Machine-learning estimates, not calculations

Calculations on the complex formed by Cr in an interstitial position and K in an interstitial position in α-quartz SiO2 in P3221 with ML-HSE (remark: shallow levels aren't counted) yield a transition level below conduction band (+3/+2) of 6 eV.